Formula, Space group, Functional, Result
WBO4, I41/amd, ML-r²SCAN, hole mass 3.3 m_e
KBr(110) with a Ru(0001) overlayer, -, ML-r2SCAN+rVV10 with HSE06 band edges, electron barrier 2.08 eV